tetragonal Al₂Zr₃ (No. 79) was studied in ML-GGA-PBEsol, where its bulk elastic modulus equals 108 GPa.
crystalline Ga in contact with amorphous HfO₂, with 2 interfacial O atoms per nm² was studied in ML-r²SCAN (remark: a learned potential made the glass; this method failed a lab check), where its EWF equals 4.30 eV.